Neural-network predictions for real and hypothetical materials (not calculations).

When V63RuN64 (Fm-3m) is calculated with ML-r2SCAN, the maximum atomic magnetic moment μ_max is 1.10 μ_B. When SnAl3Rh2Y2 (Cm) is calculated with ML-r2SCAN, the smallest principal Drude plasma energy ħω_p is 3.24 eV. When Mg3Fe4 (P3) is calculated with ML-r2SCAN, the unscreened free-electron (Drude) plasma energy is 3.29 eV. We ran ML-r²SCAN+SOC on Ni2In-type SrH2 and found that its Eg (r2SCAN+SOC) is 2.13 eV. When InYO3 (R-3) (at 300 K) is calculated with ML-r2SCAN, the median lifetime of heat-carrying phonons is 24.7 ps. We ran ML-r2SCAN on Ir2Ti3Zr9Ca10 (Pmm2) and found that its localized surface plasmon resonance quality factor −ε1/ε2 at 633 nm is 0.23. We ran ML-r2SCAN on CrGaY2S6 (R3) and found that its hole effective mass along the c axis is 1.36 m_0. When Ir3Ni11CuV2Ca6 (P3m1) is calculated with ML-r2SCAN, the interband ε2 averaged over 800–2500 nm is 45.0. When V5CuIr2 (P4/mmm) is calculated with ML-r2SCAN, the Fermi-level density of states g(EF) in the presence of SOC is 0.76 per eV per atom. When Pt4Sc2CaGe2Si2 (Immm) is calculated with ML-r2SCAN, the ε1 at 633 nm is 8.6. We ran ML-r2SCAN on Bi2Mn3 (Pnma) and found that its constant-volume specific heat (Cv, 298 K) is 0.211 J g⁻¹ K⁻¹. When Y2BiF (P63/mmc) is calculated with ML-r²SCAN+rVV10, the interband contribution to ε2 at 1.5 eV is 12.9. When Fe3Si2B2Mo (Im-3m) is calculated with ML-r2SCAN, the Fermi-level density of states g(EF) in the presence of SOC is 0.339 per eV per atom. When CuRh4Fe4 (I4/mmm) is calculated with ML-r2SCAN, the small-sphere absorption in water over the 400–700 nm range is 10.6 μm²/μm³. We ran ML-r²SCANh on NbAg24P7Se32 (Cm) and found that its atomic volume is 25.2 Å^3/atom. When PdCuLu (P-62m) is calculated with ML-r2SCAN, the shear-wave speed cs is 1.72 km/s.